Estimated by a model fitted to DFT

At the ML-estimated HSE06 level, As on the Mg site paired with a Mg vacancy with charge +1 in MgO (rock-salt) shows a long-range migration barrier of 3.03 eV.
According to ML-HSE06, the nearest-neighbour configuration of Al on the Si sublattice and Cl substituting for C in 4H-SiC has a binding energy of the pair in charge state -2 of 0.58 eV.
At the surrogate HSE06 level, an extra, interstitial lithium atom paired with interstitial lithium in α-quartz SiO2 shows an energy gain upon Li_i(+1) + Li_i(+1) → Li_i–Li_i(+2) of -1.17 eV.
According to estimated r2SCAN, migration of interstitial K in BN (P63/mmc) (hexagonal, charge +1) has an activation energy for migration of 0.31 eV.
According to ML-predicted HSE06, C at a Sn site paired with K substituting for Sn in litharge-type SnO has a binding energy (positive if they attract) (Fermi level at the valence band's top) of 1.22 eV.
At the surrogate HSE06 level, a complex of substitutional La on the Zr sublattice and a Ta atom occupying a Zr site in zircon, ZrSiO4 (remark: shallow levels aren't counted) shows a ε(+1/0) above the valence band maximum of 0.26 eV.
According to ML-estimated HSE06, Fe substituting for Al directly beside Si at a site normally held by Al in α-Al2O3 has a binding energy (positive if they attract) (between neutral defects) of 4.03 eV.
According to estimated HSE06, a Ge atom occupying an In site next to I replacing an O atom in bixbyite In2O3 (remark: shallow levels aren't counted) has a +4/+2 transition level relative to the CBM (downward) of 2.32 eV.
At the ML-HSE06 level, the nearest-neighbour pair of C substituting for Ge and Mo occupying one Ge site in diamond-cubic Ge (Fd-3m) (remark: shallow levels aren't counted) shows a (+1/0) level measured from the valence band maximum of 0.23 eV.
According to ML-HSE06, Hf in place of one Si atom next to S on the O site in zircon-type HfSiO4 has a E_B (neutral) of 0.26 eV.
At the ML-estimated HSE06 level, silicon on the carbon site beside a Pd_C substitution in diamond shows a reaction energy gain for Pd_C(+1) + Si_C(0) → Pd_C–Si_C(+1) of -0.05 eV.
According to estimated r2SCAN, vacancy-mediated Te_O (V_O partner) with charge +2 in LiTaO3 (rhombohedral) has a migration barrier of 2.62 eV.
According to ML-predicted HSE06, strontium substituting for calcium paired with a Na_i interstitial in fluorite CaF2 (remark: shallow levels aren't counted) has a +1/-1 thermodynamic level (from VBM) of 9 eV.
According to ML-estimated HSE06, a complex of Be in place of one Si atom and a Mg atom occupying a Si site in beta-Si3N4 (P63/m) has a binding energy of the pair in charge state -3 of -0.57 eV.
At the estimated HSE06 level, the 1NN complex of a single S atom replacing As with B substituting for Ga in CuAu-I ordered InGaAs2 (an ordered alloy) shows an association energy for B_Ga(0) + S_As(+1) → B_Ga–S_As(+1) of -0.25 eV.
According to ML-HSE06, an extra, interstitial carbon atom next to a copper interstitial in bulk 2H-MoS2 has a complex binding energy, C_i(0) + Cu_i(0) → C_i–Cu_i(0) of 1.23 eV.